Ga3Zn3Sb2 (space group P-1, #2) / ML-r2SCAN / elastic constant (C33): 82 GPa
CuPa4Co2Hf4 (space group P2/m, #10) / ML-r2SCAN / resistivity times mean free path: 19.9 ×10⁻¹⁶ Ω m²
SnInAg2Ca (space group Imm2, #44) / ML-r2SCAN / reflectance (450 nm): 58.5 %
(010) Cu2SiS3 surface (space group Cmc21, #36) / ML-r2SCAN / estimated gap at face: 1.43 eV
GaSi4As (space group P63mc), at 300 K / ML-r2SCAN / median speed (heat carriers): 3.42 km/s
NiTeF6 (space group I-4, #82) / ML-HSE06 / reflectance below the gap: 0.0549
Cu2Ni4Sc (space group I4/mmm, #139) / ML-r2SCAN / transverse sound speed: 2.84 km/s
K3NaMg6Sn2O12 (space group C2/m) / ML-r2SCAN+rVV10 shifted to the HSE06 gap / onset of direct absorption at 10 per μm: 5.94 eV
IrCoCaB2 (space group I-4m2, #119) / ML-r2SCAN / interband ε2 (2 eV): 11.5
AlSc4Br2Cl3 (space group C2/m, #12) / ML-r2SCAN / interband ε2 (1.5 eV): 6.7
Hf3La2O9 (space group C2/m, #12) / ML-HSE06 / volume: 13.7 Å³/atom
RhMnSr2O6 (space group I4/m, #87) / ML-r2SCAN / mean field temperature: 335 K
Ag2BaGeTe3Se (space group P1, #1) / ML-r2SCAN+rVV10 shifted to the HSE06 gap / onset of direct absorption at 1 per μm: 1.15 eV
tetragonal YSi2(001) on top of kesterite Cu2ZnSnS4(100), coincidence cell 2 / ML-r2SCAN+rVV10 / shortest distance across: 2.19 Å
Sc2Ge4TePd5Ru4 (space group C2/c, #15) / ML-r2SCAN / longitudinal sound speed: 5.02 km/s
Y2FeBBi (space group Cmmm) / ML-r2SCAN+rVV10 / cohesive energy: 5.05 eV/atom
Ba2AmNbO6 (space group R-3) / ML-r2SCAN shifted to the HSE06 gap / Abbe number: 15.4
Cd3AsS4Br (space group P63mc, #186) / ML-r2SCAN / electron mass (in the ab plane): 0.33 m_e
ScNbZn4Ir6 (space group P4/mmm) / ML-r2SCAN / elastic constant (C44): 118.3 GPa
Zn4SrGe3 (space group P4/mmm, #123) / ML-r2SCAN / permittivity at 633 nm (ε2): 22.3
ordered Ca0.75Sr0.25Cl2 (space group R-3m, #166) / ML-r2SCAN+rVV10 shifted to the HSE06 gap / onset of direct absorption at 10 per μm: 7.30 eV
Y4FNO2 (space group P2/m, #10) / ML-r2SCAN / reflectance (dip in reflectance): 46.5 %
Cs3In2I9 (space group P63/mmc) / ML-r2SCAN+rVV10 and r2SCAN / strongest infrared line: 147 cm-1
TiBi2O5 (space group Pnma, #62) / ML-r2SCAN / distance to the next conduction band: 0.05 eV
IrAgCaF6 (space group P-31c, #163) / ML-r2SCAN / estimated least direct gap with spin-orbit coupling: 2.15 eV
Mo2MgLa4O12 (space group P-1, #2) / ML-r2SCAN+U / estimated gap slope with log volume: 1.14 eV
Ga2PtRhCa (space group I-4m2, #119) / ML-r2SCAN / plasmonic quality −ε1/ε2 at 633 nm: 0.23
PdTeO (space group Pca21, #29) / ML-r2SCAN / absorption of a small sphere in water (700 to 1350 nm): 5.57 μm²/μm³
LaCu2GaFe (space group I4mm) / ML-r2SCAN / lowest plasmon: 13.1 eV
ScPdPIn (space group Pmmm, #47) / ML-r2SCAN / elastic constant (C44): 45.2 GPa
Zn2BaSiF10 (space group Fm-3m, #225) / ML-r2SCAN / elastic constant (C44): 30.3 GPa
ordered ZnSe0.875S0.125 (space group F-43m, #216) / ML-r2SCAN+rVV10 shifted to the HSE06 gap / refractive index at 589 nm: 2.61